formula  symmetry  theory  result
Ca6ZnFeO8  P4/mmm, no. 123  ML-r²SCAN+U  hole mass 7.6 m_e
SrCoN3  C2/m  ML-r2SCAN  hole mass 2.22 m_e
Ca2BrClO  P212121, no. 19  ML-r²SCAN, averaged at 300 K, over all directions  mean hole mass 8.9 mₑ
Sr2CoTcO6  P-1  ML-r²SCAN+U  hole mass 3.8 m_e